ZrO2 covered by crystalline WYC2 / ML-r2SCAN meta-GGA (remark: a learned potential made the glass) / unrelaxed W_ad 2.89 J m-2
HfSiO4 covered by crystalline WZr / ML-r2SCAN meta-GGA (remark: a learned potential made the glass) / unrelaxed W_ad 2.81 J m-2
HfO2 covered by crystalline W3ZrN4, interfacial oxygen 7 nm⁻² / ML-r2SCAN meta-GGA (remark: a learned potential made the glass) / unrelaxed W_ad 3.97 J m-2
ZrO2 covered by crystalline HfTaC2 / ML-r2SCAN meta-GGA (remark: a learned potential made the glass) / unrelaxed W_ad 2.17 J m-2
HfO2 covered by MoPt, interfacial oxygen 2 nm⁻² / ML-r2SCAN meta-GGA (remark: a learned potential made the glass) / unrelaxed W_ad 2.87 J m-2
ZrO2 covered by Ta3Ru, interfacial oxygen 4.5 nm⁻² / ML-r2SCAN meta-GGA (remark: a learned potential made the glass) / unrelaxed W_ad 3.63 J m-2
SiO2 covered by Al3Ru / ML-r2SCAN meta-GGA (remark: a learned potential made the glass) / unrelaxed W_ad 0.79 J m-2
crystalline TiZr on amorphous HfSiO4 with 2 O/nm² between them / ML-r2SCAN meta-GGA (remark: a learned potential made the glass) / unrelaxed W_ad 2.92 J m-2
largely disordered CrHf on amorphous HfO2 / ML-r2SCAN meta-GGA (remark: a learned potential made the glass) / unrelaxed W_ad 4.16 J m-2
HfO2 covered by LuTa, interfacial oxygen 2 nm⁻² / ML-r2SCAN meta-GGA (remark: a learned potential made the glass) / unrelaxed W_ad 3.92 J m-2
Zr3Sr on amorphous HfSiO4 / ML-r2SCAN meta-GGA (remark: a learned potential made the glass) / unrelaxed W_ad 2.37 J m-2
Al2O3 covered by Bi3Ni / ML-r2SCAN meta-GGA (remark: a learned potential made the glass) / unrelaxed W_ad 0.16 J m-2